| Compound | Symmetry | System | Functional | Percent of lattice heat conduction due to interband phonon tunneling |
|---|---|---|---|---|
| ZnNiPd<sub>2</sub>O<sub>6</sub> | #65 | absolute temperature 300 K | ML-r²SCAN+U | 2 |
| Cs4Ce2Ga2Se3S8 | P63mc | at 300 K | ML-r2SCAN | 20 |
| Pa<sub>3</sub>Nb<sub>2</sub>Sb<sub>5</sub>Pt<sub>2</sub>Rh<sub>4</sub> | #122 | absolute temperature 300 K | ML-r2SCAN | 3 |
| Na<sub>2</sub>TlCl<sub>3</sub> | #164 | absolute temperature 300 K | ML-r2SCAN | 21 |
| Sr<sub>3</sub>InSe<sub>4</sub>Br | #140 | absolute temperature 300 K | ML-r²SCAN+rVV10 | 40 |
| CsRbSmYS<sub>4</sub> | #51 | absolute temperature 300 K | ML-r²SCAN+rVV10 | 5 |
| CdGeAsP | Cc | at 300 K | ML-r²SCAN+rVV10 | 1 |
| hexagonal Y₃AgSnS₇ | P6₃ | T/K = 300 | ML-r2SCAN | 23 |
| RbMnP | #129 | absolute temperature 300 K | ML-r²SCAN+rVV10 | 1 |
| Na<sub>2</sub>K<sub>2</sub>RuO<sub>4</sub> | #12 | absolute temperature 300 K | ML-r2SCAN | 9 |
| CuMo<sub>2</sub>O<sub>7</sub> | #14 | absolute temperature 300 K | ML-r2SCAN | 34 |
| Rb<sub>2</sub>LiFeF<sub>6</sub> | #225 | absolute temperature 300 K | ML-r²SCAN+U | 19 |
| LaCu<sub>3</sub>Co<sub>4</sub>O<sub>12</sub> | #40 | absolute temperature 300 K | ML-r²SCAN+U | 2 |
| potassium tellurate | #64 | absolute temperature 300 K | ML-r2SCAN | 26 |
| Sr<sub>2</sub>DyMoO<sub>6</sub> | #14 | absolute temperature 300 K | ML-r²SCAN+U | 16 |
| sodium orthotantalate | #12 | absolute temperature 300 K | ML-r2SCAN | 21 |
| PS2 | C2/m | at 300 K | ML-r²SCAN+rVV10 | 14 |
| Fe6Cu2AgS9 | Fdd2 | at 300 K | ML-r2SCAN | 11 |
| LiSrFeF<sub>6</sub> | #19 | absolute temperature 300 K | ML-r²SCAN+U | 45 |
| PtAlSbO<sub>6</sub> | #102 | absolute temperature 300 K | ML-r2SCAN | 1 |
| InTaSe3 | Pnma | at 300 K | ML-r²SCAN+rVV10 | 15 |
| CuFeHfS<sub>4</sub> | #74 | absolute temperature 300 K | ML-r2SCAN | 6 |
| Er<sub>2</sub>CdS<sub>4</sub> | #227 | absolute temperature 300 K | ML-r²SCAN+rVV10 | 3 |
| Bi2CrMoO6 | R3 | at 300 K | ML-r2SCAN | 10 |
| tetragonal UP₂S₆ | P4₂/m | T/K = 300 | ML-r²SCAN+rVV10 | 4 |
| K<sub>2</sub>MnGa<sub>9</sub>Se<sub>2</sub>S<sub>21</sub> | #72 | absolute temperature 300 K | ML-r²SCAN+rVV10 | 35 |
| copper cadmium tin sulfide | #155 | absolute temperature 300 K | ML-r2SCAN | 2 |
| HoGaO3 | Pnma | at 300 K | ML-r²SCAN+U | 7 |
| Ba<sub>2</sub>CaAl<sub>2</sub>As<sub>4</sub> | #12 | absolute temperature 300 K | ML-r²SCAN+rVV10 | 4 |
| Na<sub>3</sub>BN<sub>2</sub> | #14 | absolute temperature 300 K | ML-r2SCAN | 21 |
| Ca<sub>2</sub>ZrO<sub>4</sub> | #62 | absolute temperature 300 K | ML-r2SCAN | 7 |
| Si<sub>3</sub>Ni<sub>5</sub>W<sub>2</sub>O<sub>15</sub> | #189 | absolute temperature 300 K | ML-r2SCAN | 9 |